Q: What does ML-r2SCAN with HSE06 band edges give for Ge substituting for As in SbAs3Te6 in Cm (remark: further charges may be stable)?
A: The transition level above valence band (+1/0) is 0.1 eV.

Q: What does ML-HSE06 give for C substituting for N in MgHfN2 in I41/amd (remark: further charges may be stable)?
A: The transition level above valence band (+1/0) is 0.2 eV.

Task: estimate the ML-HSE06 result for S on Si's site in LaMgSiPS6 in R3 (remark: further charges may be stable).
Answer: transition level above valence band (+1/0) 0.8 eV

Task: estimate the ML-DD-RSH-CAM result for antisite P on the Ga sublattice in Ga3PTe3 in Pc (remark: further charges may be stable).
Answer: transition level above valence band (+1/0) 0.3 eV